Surrogate-model predictions

According to ML-HSE06, a nearest-neighbor pair of a Li interstitial and Zn on the Al site in sapphire (Al2O3) (remark: shallow levels aren't counted) has a transition level below conduction band (+1/0) of 7.52 eV. According to ML-predicted HSE06, Y at a site normally held by Hf in the first coordination shell of In occupying one Hf site in monoclinic HfO2 (P21/c) (remark: shallow levels aren't counted) has a +1/0 transition level relative to the CBM (downward) of 5.41 eV. At the ML-predicted HSE06 level, a single Pd atom replacing Ge in the first coordination shell of the C interstitial in SiGe, ordered as zinc blende (the real alloy is random) (remark: shallow levels aren't counted) shows a depth of the -1/-2 level below the CBM of 0.11 eV. At the ML-estimated HSE06 level, the 1NN complex of Ga substituting for Mg with the P_O substitutional defect in MgO (Fm-3m) (remark: shallow levels aren't counted) shows a +6/+4 transition level relative to the CBM (downward) of 6.34 eV.